Properties predicted by machine learning for possibly hypothetical materials (not calculations).

Formula	Space group	Case	Theory	Result
tetragonal Ba₃₁NO₃₁Sc(100) slab	P4mm, #99	-	an ML model of the study of adsorption in HSE06+D4 (starting from r²SCAN's structures)	energy change on fluorine adsorption using the HSE06 hybrid functional with Grimme's D4 dispersion -1.26 eV
hexagonal Ni₇PtRu₂Zn₆(0001) slab	P6₃/mmc, #194	-	ML-RPBE	C adsorption energy (RPBE) 2.70 eV
orthorhombic CuLaS₂(100) slab	Pnma, #62	-	an ML model of the study of adsorption in HSE06+D4 (starting from r²SCAN+rVV10's structures)	energy change on sulfur adsorption using the HSE06 hybrid functional with Grimme's D4 dispersion 0.24 eV
monoclinic C₄PaTh₃(110) slab	Cm, #8	-	ML-RPBE	O adsorption energy (RPBE) -2.38 eV
hexagonal NSc₂Y(0001) slab	P6₃/mmc, #194	-	ML-RPBE	H adsorption energy (RPBE) -1.24 eV
tetragonal Pd₅SeTl(001) slab	P4/mmm, #123	-	an ML model of the study of adsorption in HSE06 (starting from r²SCAN's structures)	CO adsorption energy (HSE06) -1.71 eV
rhombohedral As₂CaTi(101̄4) slab	R3̄m, #166	-	ML-r²SCAN	CO adsorption energy (r2SCAN) -0.77 eV
TiSiMn2	Fm-3m	(110) surface	ML-RPBE	N adsorption energy (RPBE) -1.71 eV
tetragonal HfN₄Sc₂Ta(001) slab	P4/mmm, #123	-	ML-RPBE	H adsorption energy (RPBE) -0.33 eV
tetragonal AgCuZn₂(113) slab	P4/mmm, #123	-	ML-RPBE	RPBE E_ad(CO) -0.20 eV
YCo9Si4	I4/mcm	(110) surface	ML-RPBE	C adsorption energy (RPBE) 1.58 eV
triclinic Bi₃₃In₃₄KO(11̄1) slab	P1, #1	-	an ML model of the study of adsorption in HSE06 (starting from r²SCAN's structures)	O adsorption energy (HSE06) 0.70 eV